Predictions of a model fitted to DFT for possibly hypothetical materials (not simulated directly)

SrZn₂Sn₂ (space group P4/nmm) by ML-DFT-r2SCAN => interband ε2 (1.25 eV) 11.1
VCrIr₃ (space group P-1) by ML-DFT-r2SCAN => interband ε2 (1.25 eV) 53.6